Q: What does ML-r2SCAN give for amorphous Si60Sc40 oxynitride with 27% N (remark: a learned potential made the glass)?
A: The formation energy is -2.7 eV/atom.

Task: estimate the ML-r2SCAN result for amorphous magnesium lanthanum aluminum oxynitride (Mg0.67La0.17Al0.16O0.709N0.304) (remark: a learned potential made the glass).
Answer: formation energy -2.3 eV/atom

Q: What does ML-r2SCAN+D3 give for a-Te0.88Sb0.12 (remark: a learned potential made the glass)?
A: The formation energy is 0.1 eV/atom.

Task: estimate the ML-r2SCAN+D3 result for a-Sb0.29Te0.27Se0.25As0.19 (remark: a learned potential made the glass).
Answer: formation energy 0.0 eV/atom

Task: estimate the ML-r2SCAN+D3 result for a-Ge0.38Se0.31Te0.16Sb0.15 (remark: a learned potential made the glass).
Answer: formation energy 0.0 eV/atom

Q: What does ML-r2SCAN give for a-Te0.65Y0.2Al0.15Ox (remark: a learned potential made the glass)?
A: The formation energy is -2.0 eV/atom.

Q: What does ML-r2SCAN give for amorphous silicon scandium oxynitride (Si0.81Sc0.19O1.203N0.468) (remark: a learned potential made the glass)?
A: The formation energy is -2.4 eV/atom.

Task: estimate the ML-r2SCAN+D3 result for a-Te0.47Se0.23As0.19Si0.11 (remark: a learned potential made the glass).
Answer: formation energy 0.0 eV/atom